Properties predicted by machine learning for possibly hypothetical materials:

When monoclinic BaB4O6F2 [P2_1] is calculated with ML-r2SCAN shifted to the HSE06 gap, the index of refraction at 589 nm is 1.5.
We ran ML-r2SCAN on triclinic Ga4Tl4SrBa3O16 [P-1] and found that its cell volume per atom is 15 Å3/atom.
When tetragonal AlGa4Sr5 [P4/mmm] is calculated with ML-r2SCAN, the imaginary dielectric function ε_2 (interband only) at 0.5 eV is 25.
We ran ML-r2SCAN on Y5Mg8AgBi11Pd10 [R3m] and found that its reflection dip wavelength λ_dip is 658 nm.